Q: What does ML-PBEsol give for orthorhombic Al2NTi6 (Pbam, No. 55)?
A: The resistivity ρ at 300 K is 113 micro-ohm cm.

Q: What does ML-r2SCAN give for trigonal B23C5CsSi3 (P-3m1, No. 164)?
A: The compression modulus is 173 GPa.

Task: estimate the ML-r2SCAN result for a neutral S vacancy in rhombohedral Er2SSi (R-3m, No. 166) (under sulfur-rich conditions).
Answer: defect formation enthalpy ΔHf 5.21 eV

Q: What does ML-r²SCAN with HSE06 band edges give for HfB2 on an AlGaSb2 (001) substrate (remark: this method failed a lab check)?
A: The Ec − EF at the interface is 0.50 eV.

Q: What does ML-r2SCAN give for a dilute Ir impurity in body-centered cubic platinum?
A: The impurity solution energy relative to its pure element is 0.13 eV.

Q: What does ML-r2SCAN give for cubic As3GeTh4 (Pm-3m, No. 221)?
A: The resistivity ρ at 300 K is 18.4 micro-ohm cm.

Task: estimate the ML model of the study of adsorption in HSE06 (starting from r²SCAN+rVV10's structures) result for the monoclinic AgAu4In20LiNaRh5 (100) surface (Cm, No. 8).
Answer: HSE06-calculated sulfur adsorption energy ΔE_S -1.22 eV

Q: What does ML-r²SCAN+rVV10 give for amorphous Si0.73B0.27O1.311N0.37 (remark: a learned potential made the glass)?
A: The E_form is -2.37 eV atom⁻¹.

Q: What does ML-r²SCAN+rVV10 give for NdSe (100) on MgO (100) (remark: this method failed a lab check)?
A: The work of separation is 0.44 J/m2.

Q: What does ML-r²SCAN+rVV10 give for orthorhombic Ag5Mg5Sr2 (Pmmm, No. 47)?
A: The compression modulus is 48.8 GPa.

Task: estimate the ML-r²SCAN+D4 result for trigonal Cl2PZr2 (P-31m, No. 162).
Answer: formation energy -1.88 eV atom⁻¹

Task: estimate the ML-r²SCANh result for rhombohedral CdIn3La6Li3Se16 (R3c, No. 161).
Answer: formation energy -1.71 eV atom⁻¹

Task: estimate the ML-HSE06 result for the (11-20) surface of Y6Hf2Ga5B5O28 (P321) (from the bulk band edges).
Answer: ionization potential (IP) 7.60 eV

Task: estimate the ML-r²SCAN+rVV10 result for orthorhombic Ca3Se4Sr (Cmmm, No. 65).
Answer: estimated Eg 2.49 eV

Task: estimate the ML-r²SCAN with HSE06's shift result for amorphous Te51Bi22Ga15La12 oxide (remark: a learned potential made the glass; this method failed a lab check).
Answer: estimated optical band gap Eg from the Tauc plot 3.68 eV

Q: What does ML-r2SCAN give for orthorhombic Al6CoNi5 (Cmmm, No. 65)?
A: The Drude plasma energy ħΩ_p is 5.76 eV.

Q: What does ML-r2SCAN give for orthorhombic BaGa2Ir2 (Fddd, No. 70)?
A: The compression modulus is 100 GPa.

Task: estimate the ML-r2SCAN result for the (001) surface of AgHf3O4 (C2/m).
Answer: E_vac − EF 3.78 eV

Q: What does ML-r²SCAN with hybrid band edges give for amorphous Zr0.9Ba0.1O1.63N0.18/4H-SiC (remark: a learned potential made the glass; this method failed a lab check)?
A: The Ec(Zr0.9Ba0.1O1.63N0.18) - Ec(4H-SiC) is 0.16 eV.

Q: What does ML-HSE06+D3 give for triclinic CsFeIn5S13Th2 (P-1, No. 2)?
A: The formation energy is -1.15 eV atom⁻¹.

Q: What does ML-r2SCAN give for KGaSnSO2 (I-4m2) (remark: without LO-TO splitting)?
A: The highest optical phonon frequency at Γ is 669 1/cm.

Q: What does ML-r2SCAN give for orthorhombic BaSe4SnZn (Pnnm, No. 58)?
A: The ion-clamped dielectric constant is 5.95.

Q: What does ML-r2SCAN give for a neutral Ag vacancy in tetragonal AgGa2Pt3 (P4/mmm, No. 123) (under silver-rich conditions)?
A: The defect formation enthalpy ΔHf is 0.47 eV.

Q: What does ML-r2SCAN give for triclinic Al7Cu5N5Te4Y7 (P-1, No. 2)?
A: The formation energy is -1.05 eV atom⁻¹.